Learned estimates of DFT results (not simulated directly)

When indium niobate (010) [P2/c] covered by Bi4Se3 (0001) [R-3m] is calculated with ML-r2SCAN+rVV10 with HSE06 band edges (remark: this method failed a lab check), the φBn is 1.66 eV.
When barium bromide (100) [Pnma] covered by PdCoO2 (0001) [R-3m] is calculated with ML-r2SCAN+rVV10 with HSE06 band edges (remark: this method failed a lab check), the φBn is 2.07 eV.